Surrogate-model predictions

Task: estimate the ML-estimated HSE06 result for Ni on Hf's site next to Y on Hf's site in HfO2 [Pca21] (remark: shallow levels aren't counted).
Answer: transition level above valence band (-1/-2) 1.82 eV

Q: What does estimated HSE06 give for the nearest-neighbour pair of a single N atom replacing Si and a single Cu interstitial in 4H-SiC [P63mc] (remark: shallow levels aren't counted)?
A: The E_C − ε(+1/0) is 1.69 eV.

Task: estimate the ML-predicted HSE06 result for Fe occupying one Ga site with Sr occupying one Ga site as its nearest neighbour in wurtzite GaN (remark: shallow levels aren't counted).
Answer: location of ε(+1/0) above the valence band edge 0.23 eV